Neural-network predictions for known or invented materials (not calculations):

formula  space group  functional  F<sub>vib</sub> including zero-point energy at 298 K [meV per atom]
LuRuP  P-62m  ML-r²SCAN  -13
NiPtZrO<sub>6</sub>  No. 102  ML-r²SCAN+U  40
Nb2InC  P63/mmc  ML-r²SCAN  12
Au<sub>5</sub>Al<sub>3</sub>  No. 55  ML-r²SCAN  -49
SrZnB<sub>2</sub>O<sub>5</sub>  No. 5  ML-r²SCAN  69
Y<sub>2</sub>Cu(SeO<sub>4</sub>)<sub>2</sub>(OH)<sub>4</sub>  No. 14  ML-r²SCAN  94
Ra<sub>3</sub>Sc<sub>4</sub>O<sub>9</sub>  No. 148  ML-r²SCAN  17
La<sub>12</sub>In<sub>2</sub>GaN<sub>15</sub>  No. 36  ML-r²SCAN+rVV10  5
K<sub>2</sub>CaAlH<sub>6</sub>  No. 164  ML-r²SCAN  90
Zn5Ho8Mn4O21  I4/m  ML-r²SCAN+U  23
ordered Hf<sub>2.5</sub>Ti<sub>0.5</sub>Ni<sub>2</sub>  No. 83  ML-r²SCAN  -36
YNi2Sn  P63/mmc  ML-r²SCAN  -31
Al<sub>4</sub>H<sub>9</sub>F<sub>3</sub>  No. 148  ML-r²SCAN  138
Ta3N2  Pnma  ML-r²SCAN  24
ZrP2O5F4  P21/m  ML-r²SCAN+rVV10  57
Zn<sub>12</sub>CdCu<sub>2</sub>O<sub>15</sub>  No. 33  ML-r²SCAN  24
TiOs<sub>7</sub>O<sub>16</sub>  No. 71  ML-r²SCAN  51
Ba<sub>3</sub>GeO<sub>5</sub>  No. 130  ML-r²SCAN  2
ZnAlNbO<sub>4</sub>  No. 74  ML-r²SCAN+U  52
Mg<sub>10</sub>Mn<sub>3</sub>O<sub>16</sub>  No. 12  ML-r²SCAN  61
Ba<sub>2</sub>YInS<sub>5</sub>  No. 36  ML-r²SCAN  -25
SnOF  C2/m  ML-r²SCAN+U  17
BaAg3F6  Cmmm  ML-r²SCAN  -31
CuMn<sub>5</sub>Se<sub>8</sub>  No. 216  ML-r²SCAN  -32